Estimates, from a fitted model

For each compound: ML-estimated enthalpy of formation [eV/atom]; ML-estimated total thermal conductivity [W/m·K]; ML-estimated atomic volume [Å³]; ML-estimated Debye characteristic temperature [K]; ML-estimated bulk modulus [gigapascals]
Sc2SbHO5 (Pnnm, no. 58) is -2.71 2.57 12.44 419 94
SrZnCo2SO8 is -1.87 1.94 12.50 365 69
CrIr2 (P6_3/mmc, no. 194) is -0.16 46.9 13.58 446 292
BiTeF (Pnma, no. 62) is -1.13 1.06 25.4 152 35.7
Ca2O is -2.14 78 24.9 337 41.1
AuAsO4 is -0.82 7.0 15.01 201 24.2
Mg3O is -1.26 36.5 15.72 502 64
CaAu is -0.73 58 25.0 185 52
Rb3ScS3F18 is -2.40 0.92 16.54 182 11.2
phosphorus(V) sulfide is -0.24 3.58 25.2 210 10.4
Ce2N17 is 0.11 3.22 14.45 283 30.9
CaVH3O5 is -2.05 2.36 10.71 421 48.4
Ba2MnI2Cl4 is -2.23 0.62 30.9 168 28.3
Ba7Ag3 is -0.16 1.94 46.1 117 14.0
Mn2VO4 is -2.25 2.79 11.52 446 131
K2MnI6 is -1.05 0.55 39.3 111 13.1
Eu0.98Ca0.02O0.96 is -3.16 2.56 17.03 346 108
dithallium trisulfide is -0.24 0.74 25.8 142 23.9
Rb2NaSmCl6 is -2.43 0.83 30.7 193 19.4
Na3LaTi3N2O6 is -2.57 2.17 12.72 490 103
BrEr3O4 is -3.70 4.07 16.44 316 98
Eu3Pb5F19 is -3.18 1.40 15.08 241 61
In3GeO9 is -1.53 4.99 12.68 381 135
Ga5Co2 is -0.27 8.0 14.63 401 123
Sc(ClO3)3 is -0.69 2.31 14.59 289 23.0
Rb3ZrF7 (P2_1/m, no. 11) is -3.54 0.86 18.59 234 25.9
Ba2P3 is -1.07 1.28 29.0 243 40.3
Gd2HgGeBr3 is -1.48 0.93 29.7 168 33.7
Ca2Ni is -0.11 27.7 28.5 244 31.2
AuO5Se4Cl4 is -0.55 1.05 20.6 157 15.7
Eu3FeO6 is -3.05 3.88 13.76 381 148
Cd2Ru is 0.09 26.3 18.65 245 108